Neural-network predictions for known or invented materials (not calculations).

We ran ML-r2SCAN on LaPd2P2 [I4/mmm] and found that its intrinsic resistivity at 300 K is 29.4 μΩ-cm. When Cu3S2 [R32] is calculated with ML-r2SCAN, the intrinsic resistivity at 300 K is 32.2 μΩ-cm. We ran ML-r2SCAN on CoTe2 [P-3m1] and found that its intrinsic resistivity at 300 K is 27.5 μΩ-cm. When CuSn [Cmcm] is calculated with ML-PBEsol + SOC, the intrinsic resistivity at 300 K is 7.5 μΩ-cm. When Ca4Nb3ZnN4 [R-3m] is calculated with ML-r2SCAN, the intrinsic resistivity at 300 K is 36.4 μΩ-cm. We ran ML-PBEsol on CrTi2O5 [C2/c] and found that its intrinsic resistivity at 300 K is 79 μΩ-cm. When Na4Sr2N [P-3m1] is calculated with ML-r2SCAN, the intrinsic resistivity at 300 K is 6.9 μΩ-cm. We ran ML-r2SCAN on PtGeAsTe [R3m] and found that its intrinsic resistivity at 300 K is 37.5 μΩ-cm. We ran ML-PBEsol on Pt5Te4 [P2_1/c] and found that its intrinsic resistivity at 300 K is 20.0 μΩ-cm. We ran ML-PBEsol on ScCu4Sn [F-43m] and found that its intrinsic resistivity at 300 K is 27.3 μΩ-cm. When SrCuP2 [Fmm2] is calculated with ML-PBEsol, the intrinsic resistivity at 300 K is 45.1 μΩ-cm. We ran ML-r2SCAN on ZnMg2Rh [Pnma] and found that its intrinsic resistivity at 300 K is 15.9 μΩ-cm. We ran ML-r2SCAN on Ca2Co7Ag3 [P2/m] and found that its intrinsic resistivity at 300 K is 17.2 μΩ-cm. When HfTaO2 [R-3m] is calculated with ML-PBEsol, the intrinsic resistivity at 300 K is 20.3 μΩ-cm. When Ti6C2N [P4_2/mnm] is calculated with ML-r2SCAN, the intrinsic resistivity at 300 K is 28.8 μΩ-cm. When Sc3Rh2Si3 [Ibam] is calculated with ML-r2SCAN, the intrinsic resistivity at 300 K is 88 μΩ-cm. We ran ML-r2SCAN on Cu7Ag [P3m1] and found that its intrinsic resistivity at 300 K is 2.45 μΩ-cm. We ran ML-r2SCAN on BaRh3Si [P4mm] and found that its intrinsic resistivity at 300 K is 27.0 μΩ-cm. When CaMg11Ag [C2/m] is calculated with ML-r2SCAN, the intrinsic resistivity at 300 K is 10.8 μΩ-cm. We ran ML-r2SCAN on La3AlN [Pm-3m] and found that its intrinsic resistivity at 300 K is 40.9 μΩ-cm. We ran ML-PBEsol + SOC on ScCoRu [Imma] and found that its intrinsic resistivity at 300 K is 33.3 μΩ-cm. When TiNiP [Pnma] is calculated with ML-r2SCAN, the intrinsic resistivity at 300 K is 81 μΩ-cm. When NaSrCaNi2 [P4_2/mnm] is calculated with ML-r2SCAN, the intrinsic resistivity at 300 K is 21.6 μΩ-cm. We ran ML-PBEsol + SOC on SrIrP [P2_13] and found that its intrinsic resistivity at 300 K is 51 μΩ-cm. When La3BiSe2 [Immm] is calculated with ML-PBEsol, the intrinsic resistivity at 300 K is 25.5 μΩ-cm. We ran ML-r2SCAN on Sn3AsSe4 [I-42m] and found that its intrinsic resistivity at 300 K is 102 μΩ-cm. When ZrTi7Mn8Ga7Si [Amm2] is calculated with ML-r2SCAN, the intrinsic resistivity at 300 K is 124 μΩ-cm. We ran ML-r2SCAN on SrRu2Sn2B [P4/mmm] and found that its intrinsic resistivity at 300 K is 31.0 μΩ-cm. When PdCoGe [P63/mmc] is calculated with ML-PBEsol, the intrinsic resistivity at 300 K is 31.2 μΩ-cm. When Mg5Si2HgB4 [Cmcm] is calculated with ML-PBEsol, the intrinsic resistivity at 300 K is 15.8 μΩ-cm. When Pd2Cu3 [Pbcm] is calculated with ML-PBEsol + SOC, the intrinsic resistivity at 300 K is 3.18 μΩ-cm. When YRh6Ge4 [Fdd2] is calculated with ML-r2SCAN, the intrinsic resistivity at 300 K is 71 μΩ-cm.